{"formula": "Ba(110) on NaCl(001) (rock salt structure)", "xc": "ML-r²SCAN+rVV10 with HSE06 band edges", "n-SBH [eV]": 0.9}
{"formula": "CoMo6PdO13 (001) surface", "sg": "Pnma", "xc": "ML-DFT-r2SCAN", "specific surface energy [J/m2]": 1.2}
{"formula": "a-Be0.7Nd0.3O1.15/GaN stack", "xc": "ML-r²SCAN with hybrid band edges", "remark": "a learned potential made the glass; this method failed a lab check; 4f levels left out", "CBO (Be0.7Nd0.3O1.15 relative to GaN) [eV]": 2.1}
{"formula": "Pd3ScFe2O9", "sg": "P-3m1", "xc": "ML-r²SCAN+U", "estimated band gap [eV]": 0.0}
{"formula": "Ba2Ga6O11", "sg": "Pnnm", "case": "K on Ba's site", "xc": "ML-r²SCAN with HSE06 band edges", "remark": "further charges may be stable", "(0/−) CTL above the VBM [eV]": 1.2}
{"formula": "ordered Mg0.25Cd0.75Se", "sg": "P-43m", "case": "lithium atom occupying a magnesium lattice site", "xc": "ML-r²SCAN+rVV10 with HSE06 band edges", "remark": "further charges may be stable", "(0/−) CTL above the VBM [eV]": 0.3}
{"formula": "Al5Cr3Pd10", "sg": "P3", "case": "aluminum vacancy migration, path: the easiest", "xc": "ML-r²SCAN on a learned potential's paths", "diffusion barrier [eV]": 1.1}
{"formula": "GaCu26Mo7O25 (111) surface", "sg": "Cm", "xc": "ML-r²SCAN+rVV10", "specific surface energy [J/m2]": 1.2}
{"formula": "Bi4NiSb7", "sg": "P-3m1", "xc": "ML-r²SCAN+rVV10", "ωp [eV]": 3.7}
{"formula": "RbSeI4 (01-18) surface", "sg": "R3m", "xc": "ML-r²SCAN+rVV10", "ionization potential [eV]": 5.9}
{"formula": "RaSrZr2Ti2Ru4O20", "sg": "P21", "xc": "ML-DFT-HSE06", "estimated band gap [eV]": 2.0}
{"formula": "CoSi2 on Ga2AsSb(001)", "xc": "ML-DFT-r2SCAN", "energy per unit interface area [J/m2]": 1.4}
{"formula": "LaCo4Sn6 (001) surface", "sg": "I-42m", "xc": "ML-DFT-r2SCAN", "workfunction [eV]": 4.2}
{"formula": "PbZrxTi1−xO3 (x = 0.75)/YScO3 heterojunction on a (001) PbSnO3 substrate", "xc": "an ML model of a dielectric-dependent hybrid+SOC", "remark": "this method failed a lab check", "VBO (PbZr0.75Ti0.25O3 relative to YScO3) [eV]": 0.8}
{"formula": "ordered In0.75Ga0.25Te", "sg": "R3m", "xc": "ML-r²SCAN+rVV10", "estimated band gap [eV]": 0.6}
{"formula": "Rh2Ga9 (111) surface", "sg": "P21/c", "xc": "ML-DFT-r2SCAN", "workfunction [eV]": 4.3}
{"formula": "CaMg2Ge", "sg": "Cmcm", "xc": "ML-DFT-r2SCAN", "ΔEf [eV per atom]": -0.4}
{"formula": "TlFe2GeO3(AsO4)", "sg": "R-3", "xc": "ML-r²SCAN+U", "G-modulus [GPa]": 26}
{"formula": "Ti", "sg": "P63/mmc", "case": "dilute Mn solute", "xc": "ML-DFT-r2SCAN", "heat of solution with respect to the pure elemental solute [eV]": 0.1}
{"formula": "Mg3MoN4", "sg": "P-1", "xc": "ML-DFT-r2SCAN", "estimated band gap [eV]": 2.0}
{"formula": "HfPt8", "sg": "I4/mmm", "case": "(116) surface", "xc": "ML-r²SCAN+rVV10", "specific surface energy [J/m2]": 2.4}
{"formula": "Os on β-Ga2O3(100)", "xc": "ML-r²SCAN with HSE06 band edges", "remark": "this method failed a lab check", "n-SBH [eV]": 0.6}
{"formula": "ordered HfIn0.5Al0.5 (111) surface", "sg": "P4/mmm", "xc": "ML-DFT-r2SCAN", "specific surface energy [J/m2]": 1.5}
{"formula": "K2Pt3Se4", "sg": "Fmmm", "xc": "ML-DFT-r2SCAN", "remark": "without LO-TO splitting", "highest phonon wavenumber at q = 0 (without LO–TO splitting) [1/cm]": 243}
{"formula": "pyrochlore Ca2Ta2O7(110) on bcc W(110)", "xc": "ML-r²SCAN+rVV10", "remark": "this method failed a lab check", "W_sep [J/m2]": 1.4}
{"formula": "PF3 (10-11) surface", "sg": "P63mc", "xc": "ML-DFT-r2SCAN", "specific surface energy [J/m2]": 0.0}
{"formula": "Ba3V8Te3O29", "sg": "Pm-3m", "xc": "ML-r²SCAN+rVV10", "average electron effective mass [mₑ]": 5}
{"formula": "TaNbC2", "sg": "I41/amd", "xc": "ML-r²SCAN, quasi-harmonic to first order", "mean linear thermal expansion coefficient at 300 K from r2SCAN [10⁻⁶/K]": 6}
{"formula": "InGaTe2S", "sg": "P-1", "xc": "ML-DFT-HSE06", "ε∞": 7.3}
{"formula": "Ta3Ge", "sg": "Pnma", "xc": "ML-DFT-PBEsol", "ΔEf [eV per atom]": -0.3}
{"formula": "Ta7Nb7Zn7W8", "sg": "Pnma", "xc": "ML-DFT-HSE06", "estimated band gap [eV]": 0.0}
{"formula": "scheelite-type SrZnF4(112) on tetragonal CuGaSe2(101)", "xc": "ML-r²SCAN+rVV10", "remark": "this method failed a lab check", "W_sep [J/m2]": 0.7}